Machine-learning estimates, not calculations

Sc(0001) on RhSi(110) (FeSi structure) was studied in surrogate r2SCAN+rVV10 (remark: this method has passed no lab check, and failed one on pairs that react), where its work of separation (WoS) equals 3.72 J/m². Li(110) on TiB(101) (FeB structure) was studied in surrogate r2SCAN+rVV10 (remark: this method has passed no lab check, and failed one on pairs that react), where its work of separation (WoS) equals 2.48 J/m². tetragonal PdHg (101) on a tetragonal NbPd3 (101) substrate was studied in surrogate r2SCAN+rVV10, where its work of interfacial separation equals 3.17 J/m². K(110) on Mo2C(111) (ζ-Fe2N structure) was studied in surrogate r2SCAN+rVV10 (remark: this method has passed no lab check, and failed one on pairs that react), where its work of separation (WoS) equals 1.02 J/m². Within surrogate r2SCAN+rVV10, cubic ZrN (100) on a cubic RuTe2 (100) substrate (remark: this method failed a lab check: work of separation) is found to have a work of interfacial separation of 1.74 J/m². 3C-Ag (111) on a monoclinic ZnSiO3 (100) substrate was studied in surrogate r2SCAN+rVV10 (remark: this method failed a lab check: work of separation), where its work of interfacial separation equals 1.01 J/m². Within surrogate r2SCAN+rVV10, P63/mmc La(0001) on Im-3m Ra(110) is found to have a work of interfacial separation of 0.96 J/m². Within surrogate r2SCAN+rVV10, face-centered cubic Au (100) on a rhombohedral Bi2Te2Se (0001) substrate (remark: this method failed a lab check: work of separation) is found to have a work of interfacial separation of 0.92 J/m². cubic RuAl (100) on an orthorhombic Ru5Si3 (010) substrate was studied in surrogate r2SCAN+rVV10, where its work of interfacial separation equals 5.17 J/m². Within surrogate r2SCAN+rVV10, D8m W5Si3 (100) on a bct In (001) substrate is found to have a work of interfacial separation of 2.01 J/m². chalcopyrite AgGaTe2 (101) on a monoclinic ZrSe3 (001) substrate was studied in surrogate r2SCAN+rVV10, where its work of interfacial separation equals 0.24 J/m². Within surrogate r2SCAN+rVV10, Y(0001) on TiSi2(010) (C49 structure) (remark: this method has passed no lab check, and failed one on pairs that react) is found to have a work of separation (WoS) of 3.03 J/m². Within surrogate r2SCAN+rVV10, hexagonal Hf5Ge3 (10-10) on a tetragonal Pd4Se (001) substrate is found to have a work of interfacial separation of 4.94 J/m². Within surrogate r2SCAN+rVV10, R-3m B6As(10-11) on Fm-3m MgO(100) is found to have a work of interfacial separation of 0.42 J/m². cubic NdB6 (111) on a 413 MAX phase AlTi4N3 (0001) substrate was studied in surrogate r2SCAN+rVV10, where its work of interfacial separation equals 3.88 J/m². Within surrogate r2SCAN+rVV10, Pt3Sn(111) on MoSi2(101) (molybdenum disilicide structure) (remark: this method has passed no lab check, and failed one on pairs that react) is found to have a work of separation (WoS) of 3.34 J/m². Within surrogate r2SCAN+rVV10, trigonal BaZnO2 (01-12) on a cubic RbH (100) substrate is found to have a work of interfacial separation of 0.68 J/m². body-centered cubic W (100) on a CaF2-type NiSi2 (110) substrate was studied in surrogate r2SCAN+rVV10, where its work of interfacial separation equals 4.44 J/m². fcc Cu (110) on a trigonal Ni2In3 (10-10) substrate was studied in surrogate r2SCAN+rVV10, where its work of interfacial separation equals 2.99 J/m². TiSi2 (001) (Fddd) on a hexagonal Dy (0001) substrate was studied in surrogate r2SCAN+rVV10, where its work of interfacial separation equals 3.02 J/m². Within surrogate r2SCAN+rVV10, Pm-3m YPt3(100) on Cmc21 Cs2Se3(010) (remark: this method failed a lab check: work of separation) is found to have a work of interfacial separation of 1.48 J/m². Within surrogate r2SCAN+rVV10, cubic Ba3SnO (100) on a cubic ZrRu (111) substrate is found to have a work of interfacial separation of 2.44 J/m². Within surrogate r2SCAN+rVV10, I4/mmm In(101) on I4/mmm Cs2HgO2(101) (remark: this method failed a lab check: work of separation) is found to have a work of interfacial separation of 0.53 J/m². Pnma SrRuO3(010) on R-3c LaCuO3(01-12) was studied in surrogate r2SCAN+rVV10, where its work of interfacial separation equals 3.46 J/m².